Task: estimate the ML-r2SCAN result for an Al3La gate on a-ZrO2, with 7 O/nm² at the interface (remark: a learned potential made the glass).
Answer: work of separation W_sep without relaxation 3.11 J/m2

Q: What does ML-optB86b-vdW give for TaS3 (Pnma)?
A: The ΔHf is -0.85 eV per atom.

Task: estimate the ML-r²SCAN+rVV10 with HSE06 band edges result for orthorhombic PbCl2(100) on cubic SrS(100).
Answer: valence band offset ΔEv (positive if lower in SrS) -1.46 eV

Q: What does ML-r²SCAN+rVV10 give for C18H13N5 (P-1, triclinic)?
A: The mh* is 7.1 m_0.

Q: What does ML-r²SCAN+rVV10 give for Ag18Ga5RhSe18 (P1, triclinic)?
A: The estimated electronic band gap is 0.23 eV.

Q: What does ML-r2SCAN give for PdCu2Au6 (C2/m, monoclinic)?
A: The ΔHf is -0.05 eV per atom.

Task: estimate the ML-r2SCAN result for Zr2CuBi (P4/mmm).
Answer: bulk modulus B 106 GPa

Q: What does ML-r2SCAN give for La3Ru7 (P321, trigonal)?
A: The plasma frequency ωp is 2.15 eV.

Q: What does ML-r2SCAN give for amorphous As72Sc28 oxide (remark: a learned potential made the glass)?
A: The E_form is -2.30 eV per atom.

Task: estimate the ML-r2SCAN result for the (011) surface of DyTm3O6 (Ibca) (remark: 4f levels left out).
Answer: valence band maximum below the vacuum level 5.15 eV

Task: estimate the ML-r2SCAN result for Mg2Ta2MnNi4O9 (P1).
Answer: average LTC at 300 K excluding isotope scattering, from r2SCAN Boltzmann transport calculations 5.8 W/m-K

Task: estimate the ML-r²SCAN+rVV10 result for melt-quenched amorphous SnO2-Ga2O3-WO3 (molar ratio 74.3:14.3:11.4) (remark: a learned potential made the glass).
Answer: E_form -1.84 eV per atom

Task: estimate the ML-r2SCAN result for Ni3CuGe6 (P3m1, trigonal).
Answer: plasma frequency ωp 5.36 eV

Task: estimate the ML-PBEsol + spin-orbit coupling result for Li2PtH2 (I4/mmm).
Answer: electrical resistivity at 300 K 13.3 μΩ-cm

Q: What does ML-r²SCAN+rVV10 give for amorphous Sn52S21Ga21Zn6 oxide (remark: a learned potential made the glass)?
A: The mass per unit volume is 5.36 g/cc.

Task: estimate the ML-r²SCAN+rVV10 result for tetragonal ZrO2(001)/cubic ZnS(110) (remark: this method failed a lab check).
Answer: ideal work of separation (W_sep) 0.69 J/m2

Q: What does ML-r²SCAN+rVV10 with HSE06 band edges give for P4/nmm BiOCl(001) on Fm-3m BaO(100)?
A: The valence band offset ΔEv (positive if lower in BaO) is -2.97 eV.

Q: What does ML-HSE06 give for the Sb_S defect in CsFe2BS8 (Pnnm, orthorhombic) (remark: further charges may be stable)?
A: The transition level ε(0/-) measured from the VBM is 1.23 eV.

Q: What does ML-r2SCAN give for melt-quenched amorphous HfO2-ZnO-In2O3 (molar ratio 48.4:44.1:7.5) (remark: a learned potential made the glass)?
A: The low-frequency dielectric constant is 17.1.

Q: What does ML-r2SCAN give for MgW2C3 (I4mm, tetragonal)?
A: The estimated electronic band gap is 0.00 eV.

Q: What does ML-r²SCAN+rVV10 with HSE06 band edges give for Pm-3m MgAu(110) on Pnma YF3(010) (remark: this method failed a lab check)?
A: The electron injection barrier is 2.94 eV.

Task: estimate the ML-r2SCAN result for MgSc3Nb4CuS9 (Cm, monoclinic).
Answer: modulus of rigidity (G) 62 GPa

Q: What does ML-r²SCAN with HSE06 band edges give for the Cu_Ga defect in CuGa2ScSe4 (I-42m, tetragonal) (remark: further charges may be stable)?
A: The transition level ε(0/-) measured from the VBM is 0.49 eV.

Task: estimate the ML-r2SCAN result for Rb2Ga3Bi3P12O40 (P21).
Answer: mh* 13.3 m_0

Task: estimate the ML-r2SCAN result for Na4U3HfN8 (R-3m, rhombohedral) (calculated at 300 K).
Answer: κL (isotopically pure) 7.1 W/m-K

Q: What does ML-r2SCAN give for LaSc3Se6 (P2_1/m, monoclinic)?
A: The estimated electronic band gap is 0.74 eV.

Q: What does ML-r²SCAN+rVV10 give for Ag2Cd13Te14 (0001) (P3m1, trigonal)?
A: The E_surf is 0.32 J/m2.

Q: What does ML-r2SCAN give for the (010) surface of MgHf6N4 (Cmcm)?
A: The WF is 3.40 eV.

Q: What does ML-r2SCAN give for AlAu4Sn6 (I-42m, tetragonal)?
A: The bulk modulus B is 75 GPa.

Q: What does ML-r2SCAN give for Sr2Pd9B (P6/mmm, hexagonal)?
A: The estimated electronic band gap is 0.00 eV.

Task: estimate the ML-r²SCAN+rVV10 result for amorphous Te58Ti30Pb12 oxide (remark: a learned potential made the glass).
Answer: Young's modulus E 51.2 GPa

Task: estimate the ML-HSE06 result for Mo on Zn's site in ZnMo2S7 (P21) (remark: further charges may be stable).
Answer: transition level ε(+/0) measured from the VBM 0.97 eV